Rough figures, taken from calculations and perturbed at random

monoclinic HfO2 (P21/c), N on O's site next to Ti on Hf's site; approximate HSE06 (remark: the host may rearrange around N_O(+3)); pairing energy (N_O (q = +3) + Ti_Hf (q = 0) → (N_O-Ti_Hf) (q = +3), > 0 is attractive): 1.43 eV
HfZrO4 (Pc), C on O's site next to N on O's site, an ordered alloy; approximate HSE06 (remark: a level of C_O–N_O may be missing); pairing energy (neutral defects, > 0 is attractive): 2.87 eV
α-Al2O3 (R-3c), F on O's site next to a vacancy of O; approximate HSE06; pairing energy (F_O (q = +1) + V_O (q = 0) → (F_O-V_O) (q = +1), > 0 is attractive): 0.06 eV
wurtzite gallium nitride (P6_3mc), nearest-neighbor C_N–In_Ga pair; approximate HSE06; pairing energy (C_N (q = 0) + In_Ga (q = 0) → (C_N-In_Ga) (q = 0), > 0 is attractive): 0.57 eV
w-aluminum nitride, nearest-neighbor C_N–Ti_Al pair; approximate HSE06; pairing energy (Fermi level at the conduction band minimum, > 0 is attractive): -0.68 eV